Surrogate-model predictions

Compound, Functional, Remark, Result
hexagonal Nb2GaC (0001) on top of AlB2-type YSi2 (11-20), ML-estimated r2SCAN+rVV10, -, work of separation per unit area 3.51 J m-2
AlB2-type YSi2 (10-11) on top of fcc Al (110), ML-estimated r2SCAN+rVV10, -, work of separation per unit area 1.5 J m-2
rhombohedral RbSmSe2 (10-14) on top of SiO2 (101) [I-42d], ML-estimated r2SCAN+rVV10, -, work of separation per unit area 1.67 J m-2
tetragonal TiAlN2 (001) [rock salt (100)] on top of rhombohedral LiTaO3 (11-20), ML-estimated r2SCAN+rVV10, this method failed a lab check: work of separation, work of separation per unit area 2.7 J m-2
cubic Pd3Sn (100) on top of trigonal Sc2C (01-11), ML-estimated r2SCAN+rVV10, -, work of separation per unit area 3.33 J m-2
hexagonal NbSi2 (10-10) on top of cubic K2O (111), ML-estimated r2SCAN+rVV10, this method failed a lab check: work of separation, work of separation per unit area 1.46 J m-2
antiperovskite Ti3InN (100) on top of hexagonal CrSi2 (10-10), ML-estimated r2SCAN+rVV10, this method failed a lab check: work of separation, work of separation per unit area 3.94 J m-2
fcc Ni (100) on top of cubic ZnSe2 (110), ML-estimated r2SCAN+rVV10, this method failed a lab check: work of separation, work of separation per unit area 2.52 J m-2
fcc Pt (111) on top of cubic antiperovskite Ca3PN (100), ML-estimated r2SCAN+rVV10, this method failed a lab check: work of separation, work of separation per unit area 2.39 J m-2
monoclinic TaON (100) on top of cubic BeS (110), ML-estimated r2SCAN+rVV10, -, work of separation per unit area 1.58 J m-2
tetragonal TiAl (101) on top of γ′-Cu3Al (100), ML-estimated r2SCAN+rVV10, -, work of separation per unit area 3.25 J m-2
Be (0001)/rhombohedral perovskite-type LaAlO3 (10−10), ML-estimated r2SCAN+rVV10, this method failed a lab check: a work of adhesion's change between two substrates, interface separation energy 1.08 J m-2